Estimated by a model fitted to DFT

ML-estimated r²SCAN+rVV10 run on cubic MgAl₂O₄ (111)/rhombohedral MgB₉N (0001) finished: separation work = 2.89 J/m^2
ML-estimated r²SCAN+rVV10 run on Pd(111) on WSi-ended W5Si3(110) (W5Si3 structure) (remark: this method has passed no lab check, and failed one on pairs that react) finished: ideal work of separation (W_sep) = 4.75 J/m^2
ML-estimated r²SCAN+rVV10 run on orthorhombic VB (111)/orthorhombic BiInO₃ (100) (remark: this method failed a lab check: work of separation) finished: separation work = 2.13 J/m^2
ML-estimated r²SCAN+rVV10 run on orthorhombic CrB₄ (101)/tetragonal CaHBr (001) (remark: this method failed a lab check: work of separation) finished: separation work = 0.44 J/m^2
ML-estimated r²SCAN+rVV10 run on cubic FeNi₃ (100)/cubic ScPd₃ (100) finished: separation work = 3.89 J/m^2
ML-estimated r²SCAN+rVV10 run on N-terminated Ta₂N (0001)/Be (0001) interface (remark: this method has passed no lab check, and failed one on pairs that react) finished: ideal work of separation (W_sep) = 2.76 J/m^2
ML-estimated r²SCAN+rVV10 run on Mo(110) on LiGaO2(100) (β-NaFeO2 structure) (remark: this method failed a lab check: a work of adhesion's change between two substrates) finished: ideal work of separation (W_sep) = 2.64 J/m^2
ML-estimated r²SCAN+rVV10 run on cubic BaF₂ (110)/rhombohedral SrCeN₂ (101̄4) finished: separation work = 0.71 J/m^2
ML-estimated r²SCAN+rVV10 run on tetragonal In (101)/tetragonal Ti₅Si₄ (001) finished: separation work = 2.13 J/m^2
ML-estimated r²SCAN+rVV10 run on rhombohedral HgIn (101̄4)/orthorhombic LaRh (001) finished: separation work = 2.19 J/m^2
ML-estimated r²SCAN+rVV10 run on cubic CdSe (100)/orthorhombic As₂O₅ (100) finished: separation work = 1.32 J/m^2
ML-estimated r²SCAN+rVV10 run on hexagonal NbB₂ (112̄0)/monoclinic Pd₅B₂ (100) finished: separation work = 3.32 J/m^2
ML-estimated r²SCAN+rVV10 run on cubic Li (100)/monoclinic HfZrO₄ (001) [ferroelectric hafnia (100)] (remark: this method failed a lab check: work of separation) finished: separation work = 1.73 J/m^2
ML-estimated r²SCAN+rVV10 run on cubic YRh₂ (111)/trigonal PbSb₂O₆ (112̄0) (remark: this method failed a lab check: work of separation) finished: separation work = 3.79 J/m^2
ML-estimated r²SCAN+rVV10 run on trigonal Ta₂N (112̄1̄)/orthorhombic PtSi (011) finished: separation work = 3.35 J/m^2
ML-estimated r²SCAN+rVV10 run on Ti-terminated Ti₃SiC₂ (0001)/Li (110) interface (remark: this method has passed no lab check, and failed one on pairs that react) finished: ideal work of separation (W_sep) = 1.92 J/m^2
ML-estimated r²SCAN+rVV10 run on orthorhombic SrSn (001)/orthorhombic Zr₃AlN (001) finished: separation work = 1.95 J/m^2
ML-estimated r²SCAN+rVV10 run on tetragonal CuAlTe₂ (001)/tetragonal CdZnTe₂ (001) [zincblende (100)] finished: separation work = 0.44 J/m^2
ML-estimated r²SCAN+rVV10 run on hexagonal NbGe₂ (0001)/cubic SmRh (110) finished: separation work = 2.94 J/m^2
ML-estimated r²SCAN+rVV10 run on orthorhombic BiTi₈O₇ (010)/rhombohedral TlSbTe₂ (0001) (remark: this method failed a lab check: work of separation) finished: separation work = 0.5 J/m^2
ML-estimated r²SCAN+rVV10 run on cubic Fe₄N (100)/tetragonal IrO₂ (100) finished: separation work = 4.85 J/m^2
ML-estimated r²SCAN+rVV10 run on tetragonal MnPt (001)/hexagonal Pt₂Si₃ (101̄0) finished: separation work = 3.24 J/m^2
ML-estimated r²SCAN+rVV10 run on tetragonal KN₃ (001)/cubic NaCl (100) finished: separation work = 0.27 J/m^2
ML-estimated r²SCAN+rVV10 run on cubic Nb (100)/hexagonal BaAgP (0001) (remark: this method failed a lab check: work of separation) finished: separation work = 0.68 J/m^2